Rough figures, taken from calculations and perturbed at random

At the approximate r2SCAN level, Ag in interstitial configuration [+1] in zinc-blende AlAs shows a diffusion barrier (in all three dimensions) of 0.26 eV.
At the approximate HSE06 level, the first-neighbour pair formed by a single N atom replacing B and an empty B lattice site in h-BN shows a thermodynamic charge transition level (+1/0) from the valence band of 2.21 eV.
At the approximate HSE06 level, Sn on the In sublattice paired with substitutional Mg on the Zn site at nearest-neighbour distance in InGaZnO4 in P2/m (an ordered alloy) shows a binding energy at E_F = mid-gap of 0.11 eV.
At the approximate HSE06 level, P on Ge's site next to P on Ge's site in quartz-type GeO2 shows a stabilization energy of the pair in P_Ge(+1) + P_Ge(+1) → P_Ge–P_Ge(+2) of -1.16 eV.
According to approximate HSE06, Ge substituting for Si paired with substitutional Se on the Si sublattice in diamond cubic Si in Fd-3m has a (+2/+1) level measured from the valence band maximum of 0.79 eV.
According to approximate HSE06, the W_Hf-H_i pair in monoclinic HfO2 has a binding energy (attraction positive) for W_Hf(0) + H_i(-1) → W_Hf–H_i(-1) of -0.09 eV.
At the approximate HSE06 level, Fe substituting for Ga paired with Si substituting for Ga in beta-Ga2O3 in C2/m shows a fixed-charge binding energy (q = +1) of -0.3 eV.
At the approximate HSE06 level, the 1NN complex of one Cu atom in place of a host Ga atom with Ga at a site normally held by As in zinc-blende GaAs in F-43m (remark: Cu_Ga–Ga_As can rearrange into a lower defect) shows a binding energy (attraction positive) for Cu_Ga(-1) + Ga_As(0) → Cu_Ga–Ga_As(-1) of 1.04 eV.
At the approximate r2SCAN level, Si(i), q = 0 in zinc-blende BAs shows a long-range migration barrier (in all three dimensions) of 1.62 eV.
According to approximate HSE06, P in place of one N atom beside In substituting for Ga in wurtzite GaN has a fixed-charge binding energy (q = +2) of -0.2 eV.
According to approximate HSE06, the Hf_Al substitutional defect immediately neighbouring Hf substituting for Al in θ-Al2O3 has a fixed-charge binding energy for Hf_Al(+1) + Hf_Al(+1) → Hf_Al–Hf_Al(+2) of -0.54 eV.
At the approximate HSE06 level, F on O's site next to N on O's site in hexagonal La2O3 (remark: the host may rearrange around F_O–N_O(+6); F_O–N_O(+6) may not be converged; the host may rearrange around F_O–N_O(+5); F_O–N_O(+5) may not be converged) shows a thermodynamic +6/+5 level above the valence band of 0.83 eV.
At the approximate HSE06 level, a vacant silicon site beside boron substituting for germanium in zinc-blende SiGe in F-43m (an ordered alloy) shows a +1/0 charge-state transition energy above the VBM of 0.54 eV.
At the approximate HSE06 level, Ga on Zr's site next to Nb on Zr's site in m-ZrO2 (remark: the host may rearrange around Ga_Zr–Nb_Zr(+2); the host may rearrange around Ga_Zr(+1)) shows an energy lowering upon pairing, Ga_Zr(+1) + Nb_Zr(+1) → Ga_Zr–Nb_Zr(+2) of 0.23 eV.
According to approximate r2SCAN, the interstitial C atom in fluorite-type NiSi2 has a diffusion barrier (in all three dimensions) of 0.29 eV.
At the approximate HSE06 level, a vacancy left by a missing C atom as a nearest neighbour of one As atom in place of a host C atom in diamond shows a binding energy (positive if they attract) (Fermi level at the valence band's top) of 4.68 eV.
According to approximate HSE06, a single C atom replacing Si next to one Al atom in place of a host Si atom in beta-Si3N4 has a binding energy (positive if they attract) (Al_Si(0) + C_Si(0) → Al_Si–C_Si(0)) of 1.14 eV.
At the approximate HSE06 level, a vacancy of O next to a vacancy of O in cubic Y2O3 shows a +4/+3 level, VBM-referenced of 2.18 eV.
According to approximate HSE06, Al on Hf's site next to Ti on Hf's site in HfZrO4 in Pc (an ordered alloy) (remark: Al_Hf–Ti_Hf can rearrange into a lower defect) has a binding energy evaluated at mid-gap of 0.61 eV.
At the approximate HSE06 level, the first-neighbour pair formed by one La atom in place of a host Sr atom and substitutional F on the O site in tetragonal SrTiO3 (remark: sensitive to the host's soft mode; the perfect host can distort, which the reference lacks) shows a binding energy of the pair in charge state +2 of -0.48 eV.
At the approximate HSE06 level, Pt migration by the interstitial mechanism in SiO2 in P3221 (α-quartz, charge +2) shows a long-range migration barrier (along [0 0 1]) of 0.59 eV.
At the approximate HSE06 level, a nearest-neighbor pair of N in place of one O atom and Ga in place of one In atom in bixbyite In2O3 shows a transition level for +2/+1 relative to the VBM of 2.03 eV.
According to approximate r2SCAN, the Li interstitial [+1] in Ge in Fd-3m (diamond-cubic) has a migration barrier (in all three dimensions) of 0.32 eV.
At the approximate HSE06 level, Ni on Zn moving with a neighbouring V_Zn carrying total charge -2 in ZnS (zinc-blende, unpaired electrons: 2) shows a rate-limiting migration barrier (in all three dimensions) of 1.1 eV.
According to approximate r2SCAN, the -3 state of N interstitial in orthorhombic YF3 (remark: r2SCAN's barrier changed by +0.31 eV from the smaller supercell to the larger, so it may not be converged in the cell's size) has a rate-limiting migration barrier (along [0 0 1]) of 1.51 eV.
At the approximate HSE06 level, the 1NN complex of N occupying one O site with Y occupying one Ti site in anatase TiO2 shows a binding energy (attraction positive) for N_O(+2) + Y_Ti(-1) → N_O–Y_Ti(+1) of 0.64 eV.
At the approximate HSE06 level, B migration by the interstitial mechanism in GaP in F-43m (zinc-blende, charge -1) shows a kinetic barrier to long-range diffusion (in all three dimensions) of 1.28 eV.
At the approximate r2SCAN level, Sb migration by the interstitial mechanism in SiC in P63mc (4H, charge +3) shows a migration enthalpy (within the (0 0 1) plane) of 3.92 eV.
At the approximate HSE06 level, one B atom in place of a host Al atom paired with H at an interstitial site at nearest-neighbour distance in wurtzite AlN in P63mc shows an energy of the +1/-1 transition above the valence band top of 3.93 eV.